compound	symmetry	method	effective hole mass along the crystallographic c axis [m_e]
Ba1 O8 P2 Zr1	#147	ML-DFT (r2SCAN)	5.2
B1 Na2 Rb1 Se3	#59	ML-r2SCAN+rVV10	2.02
Al2 Hf1 Nb6 O15	#63	ML-r2SCAN+U	4.9
Ag1 Nd1 S2	#166	ML-r2SCAN+rVV10	0.53
ScFeS3O12	P-1	ML-r2SCAN+U	10.2
CaV2RuO8	P-31m	ML-DFT (r2SCAN)	10.2
F1 Hf1 K1 Se2	#11	ML-r2SCAN+rVV10	2.78
Tl3Fe2Se4	Pnma	ML-r2SCAN+rVV10	5.1
Ag1 Cl6 Pd1 Rb1	#149	ML-r2SCAN+rVV10	24.0
Ag1 Mn1 Na1 Te2	#156	ML-r2SCAN+rVV10	2.54
NaSnH2BP2O9	P21/c	ML-r2SCAN+U	4.0
As1 F6 Na3	#146	ML-DFT (r2SCAN)	12.1